Approximate values: calculated results with some random noise added.

In the approximate HSE description of a defect pair of substitutional arsenic and substitutional carbon in diamond-cubic germanium, the trap level E_t − E_v (-/0) is 1.1 eV.
When a defect pair of oxygen-site fluorine and germanium-site hafnium in hexagonal germanium dioxide (remark: F_O–Hf_Ge(-1) has rearranged away from the named sites) is treated with approximate PBE0, the trap level E_t − E_v (-/+) is about 4.70 eV.
Note on a defect pair of substitutional phosphorus and substitutional phosphorus in silicon-I: trap level E_t − E_v (+/2+) with approximate HSE is 0.79 eV.
Next is zinc-site lithium in B4 zinc oxide (remark: a level of Li_Zn(0) may be missing; Li_Zn probably holds its hole too weakly here), where approximate PBE0 puts the trap level E_t − E_v (-/0) at about 0.22 eV.
Q: What is the approximate r²SCAN trap level E_t − E_v (+/2+) for a defect pair of aluminum-site yttrium and aluminum-site zinc in alpha-alumina? A: -0.32 eV.
In approximate HSE, the trap level E_t − E_v (+/2+) associated with lanthanum-site carbon in A-type lanthanum oxide (remark: a lower state of C_La(+2) may be missing; C_La can rearrange into a lower defect) is 1.01 eV.
Within approximate r²SCAN, the trap level E_t − E_v (2-/-) for a defect pair of sulfur-site fluorine and a vacant molybdenum site in 2H-molybdenum disulfide comes to 0.39 eV.
The trap level E_t − E_v (-/0) obtained with approximate r²SCAN for a defect pair of hafnium-site lanthanum and hafnium-site tin in monoclinic hafnium oxide (P21/c) is about 0.13 eV.
According to approximate r²SCAN, the trap level E_t − E_v (0/+) for a defect pair of oxygen-site nitrogen and scandium-site zirconium in cubic scandium oxide (Ia-3) equals 0.9 eV.
[approximate PBE0] The trap level E_t − E_v (2-/-) for a defect pair of oxygen-site carbon and aluminum-site lanthanum in alpha-alumina (R-3c) (remark: C_O–La_Al(-2) has rearranged away from the named sites) is about 5.43 eV.
The short answer is that the approximate r²SCAN trap level E_t − E_v (0/+) for B on C's site next to Mg on C's site in C (Fd-3m) is 1.14 eV.
What does approximate PBE0 give for the trap level E_t − E_v (+/2+) of a defect pair of yttrium-site aluminum and yttrium-site aluminum in C-type yttrium oxide (remark: the host may rearrange around Al_Y–Al_Y(+2))? 1.18 eV.
